Machine-learning estimates, not calculations

When the P–N complex (P_Ti–N_i) in rutile (TiO2) is calculated with estimated hybrid DFT (HSE06) (remark: shallow levels aren't counted), the transition level above valence band (+3/+2) is 1.43 eV. We ran ML-predicted hybrid DFT (HSE06) on the Ca–Ca complex (CaHf–CaHf) in monoclinic HfO2 (remark: shallow levels aren't counted) and found that its transition level above valence band (0/-1) is 1.07 eV. When the C–Fe complex (CHf–FeHf) in HfZrO4 (Pc, no. 7) (ordered alloy structure) is calculated with estimated hybrid DFT (HSE06) (remark: shallow levels aren't counted), the transition level above valence band (+2/+1) is 0.78 eV. We ran surrogate hybrid DFT (HSE06) on the Si–Ti complex (SiZn–TiZn) in ZnO (remark: shallow levels aren't counted) and found that its transition level above valence band (+3/+2) is 2.06 eV. When C on La's site next to Hf on La's site in hexagonal La2O3 (P-3m1) is calculated with surrogate hybrid DFT (HSE06) (remark: shallow levels aren't counted), the transition level above valence band (-4/-5) is 5.04 eV. We ran ML-predicted hybrid DFT (HSE06) on As on Ga's site next to a vacancy of N in wurtzite GaN (P63mc) (remark: shallow levels aren't counted) and found that its transition level above valence band (+2/+1) is 1.53 eV. When the Br–O complex (Br_Si–O_i) in 4H-SiC is calculated with ML-predicted hybrid DFT (HSE06) (remark: shallow levels aren't counted), the transition level above valence band (-1/-2) is 3.12 eV. We ran estimated hybrid DFT (HSE06) on the C–S complex (CO–SO) in α-Al2O3 (remark: shallow levels aren't counted) and found that its transition level above valence band (0/-1) is 4.54 eV. When the F–O complex (F_i–O_i) in α-quartz SiO2 is calculated with ML-estimated hybrid DFT (HSE06) (remark: shallow levels aren't counted), the transition level above valence band (-1/-3) is 5.3 eV. When the Ba–Ge complex (BaZr–GeZr) in monoclinic ZrO2 is calculated with estimated hybrid DFT (HSE06) (remark: shallow levels aren't counted), the transition level above valence band (-2/-4) is 4.3 eV. When N on O's site next to Ti on Sn's site in rutile SnO2 (P42/mnm) is calculated with surrogate hybrid DFT (HSE06) (remark: shallow levels aren't counted), the transition level above valence band (+5/+4) is 0.71 eV. We ran ML-hybrid DFT (HSE06) on Pd on Ge's site next to Sb on Si's site in zinc-blende SiGe (F-43m) (an ordered alloy) (remark: shallow levels aren't counted) and found that its transition level above valence band (+1/0) is 0.29 eV. We ran ML-hybrid DFT (HSE06) on a B vacancy next to a Cu substitutional on B in h-boron nitride (P63/mmc) (remark: shallow levels aren't counted) and found that its transition level above valence band (-1/-2) is 3.07 eV. When the Se–Li complex (Se_As–Li_i) in GaAs is calculated with ML-hybrid DFT (HSE06) (remark: shallow levels aren't counted), the transition level above valence band (+2/0) is 1.2 eV. When Ge on La's site next to interstitial C in rhombohedral LaAlO3 (R-3c) is calculated with ML-predicted hybrid DFT (HSE06) (remark: shallow levels aren't counted), the transition level above valence band (-1/-2) is 4.21 eV. We ran ML-hybrid DFT (HSE06) on the Ge–Ni complex (Ge_In–Ni_i) in bixbyite In2O3 (Ia-3, no. 206) (remark: shallow levels aren't counted) and found that its transition level above valence band (+3/+2) is 1.73 eV. We ran ML-hybrid DFT (HSE06) on the S–H complex (S_O–H_i) in cubic Y2O3 (Ia-3, no. 206) (remark: shallow levels aren't counted) and found that its transition level above valence band (+5/+3) is 0.61 eV. When the C–Sb complex (CO–SbCe) in fluorite CeO2 is calculated with ML-hybrid DFT (HSE06) (remark: shallow levels aren't counted), the transition level above valence band (0/-1) is 2.62 eV. We ran ML-hybrid DFT (HSE06) on the O–K complex (O_C–K_i) in diamond (C) (remark: shallow levels aren't counted) and found that its transition level above valence band (+1/0) is 2.34 eV. We ran estimated hybrid DFT (HSE06) on the C–Ta complex (CSi–TaSi) in sinoite (Si2N2O) (remark: shallow levels aren't counted) and found that its transition level above valence band (-2/-3) is 6.06 eV. When the Lu–Mg complex (LuW–MgW) in 2H-WSe2 (P63/mmc, no. 194) is calculated with ML-estimated hybrid DFT (HSE06) (remark: shallow levels aren't counted), the transition level above valence band (0/-1) is 0.5 eV. When the Ag–C complex (Ag_Si–C_i) in Si is calculated with ML-predicted hybrid DFT (HSE06) (remark: shallow levels aren't counted), the transition level above valence band (+1/0) is 0.27 eV. When the N–Ti complex (NP–TiIn) in InP is calculated with ML-hybrid DFT (HSE06) (remark: shallow levels aren't counted), the transition level above valence band (+1/0) is 0.81 eV. We ran surrogate hybrid DFT (HSE06) on the Sc–Ga complex (Sc_Ga–Ga_i) in β-Ga2O3 (remark: shallow levels aren't counted) and found that its transition level above valence band (+3/+1) is 3.64 eV.